Estimated by a model fitted to DFT

monoclinic hafnia (P2<sub>1</sub>/c, monoclinic), missing O atom adjacent to a N interstitial defect by ML-predicted hybrid DFT (HSE06) (remark: shallow levels aren't counted) => (4+/3+) level relative to the valence band maximum 1.29 eV
sapphire (aluminum oxide), Be-on-Al substitution adjacent to a missing Al atom by estimated hybrid DFT (HSE06) (remark: shallow levels aren't counted) => (+/0) level relative to the valence band maximum 1.11 eV
diamond cubic Si (Fd-3m), F on Si's site next to interstitial Si by estimated hybrid DFT (HSE06) (remark: shallow levels aren't counted) => (+/0) level relative to the valence band maximum 0.77 eV
α-quartz SiO2 (P3221), As on Si's site next to Sc on Si's site by ML-predicted hybrid DFT (HSE06) => binding energy (As<sub>Si</sub><sup>+</sup> + Sc<sub>Si</sub><sup>-</sup> ⇌ (As<sub>Si</sub>–Sc<sub>Si</sub>)<sup>0</sup>, isolated defects minus complex) 1.41 eV
monoclinic zirconium dioxide, interstitial Nb diffusion, charge state +5 by estimated hybrid DFT (HSE06) => migration barrier 2.12 eV